Machine-learning estimates, not calculations

We ran estimated HSE06 on a complex of interstitial Cu and an extra, interstitial H atom in alpha-quartz SiO2 [P3221] and found that its binding energy evaluated at the valence band's top is -1.79 eV.
We ran surrogate HSE06 on Ga on La's site next to Ti on La's site in hexagonal La2O3 and found that its neutral complex dissociation energy is 0.2 eV.
When a nearest-neighbor pair of Re substituting for Zr and Hf in place of one Zr atom in monoclinic ZrO2 is calculated with ML-HSE06 (remark: shallow levels aren't counted), the transition level below conduction band (-1/-2) is 0.37 eV.
We ran ML-predicted r2SCAN on Ti-site Zr with an adjacent Ti vacancy in TiC (rock-salt) and found that its hopping barrier for long-range diffusion is 5.31 eV.
When Co on interstitial sites carrying total charge +2 in Ga2O3 [C2/m] (β-phase) is calculated with ML-predicted r2SCAN, the migration barrier is 0.33 eV.
We ran ML-HSE06 on one Mg atom in place of a host Hf atom immediately neighbouring an interstitial Zr atom in Hf0.5Zr0.5O2 in hafnia's polar orthorhombic form, with Hf and Zr in alternate (001) planes (remark: shallow levels aren't counted) and found that its E(0/-1) − E_VBM is 4.81 eV.
We ran ML-predicted HSE06 on a single Cu interstitial directly beside one Lu atom in place of a host Al atom in zinc-blende AlAs [F-43m] and found that its binding energy (attraction positive) for Lu_Al(0) + Cu_i(-1) → Lu_Al–Cu_i(-1) is 0.3 eV.
We ran surrogate HSE06 on the O_P-Ta_Ga pair in 3C-GaP (remark: shallow levels aren't counted) and found that its energy of the +1/0 transition above the valence band top is 1.41 eV.
When O on N's site next to interstitial vanadium (V, which isn't a vacancy) in wurtzite GaN [P63mc] is calculated with ML-HSE06, the binding energy for (O_N–vanadiumᵢ)× from O_N• + vanadiumᵢ× + e⁻ (positive if bound) is 0.47 eV.
When diffusing H interstitials in charge state -1 in zinc-blende ZnTe is calculated with ML-estimated HSE06, the kinetic barrier to long-range diffusion is 0.84 eV.
We ran estimated HSE06 on the nearest-neighbour configuration of Cu at an interstitial site and the Li_Y substitutional defect in bixbyite Y2O3 and found that its binding energy of the pair in charge state +1 is 2.29 eV.
When the nearest-neighbour pair of one Cu atom in place of a host Hf atom and the Lu_Hf substitutional defect in ferroelectric orthorhombic HfO2 is calculated with ML-estimated HSE06 (remark: shallow levels aren't counted), the -3/-4 ionization level above the VBM is 3.1 eV.
We ran ML-estimated r2SCAN on Ca in interstitial configuration with charge +2 in SiC (4H) and found that its migration barrier is 2.33 eV.
When a nearest-neighbor pair of titanium substituting for germanium and silver replacing a germanium atom in α-quartz GeO2 is calculated with estimated HSE06 (remark: shallow levels aren't counted), the transition level for 0/-1 relative to the VBM is 1.69 eV.
When a Zn atom occupying a Ge site beside Zn replacing a Ge atom in diamond-cubic Ge is calculated with surrogate HSE06, the complex binding energy for total charge -2 is -0.26 eV.
We ran ML-HSE06 on the nearest-neighbour configuration of Zr substituting for Mg and I substituting for O in periclase (MgO) (remark: shallow levels aren't counted) and found that its +1/-1 level relative to the VBM is 6.04 eV.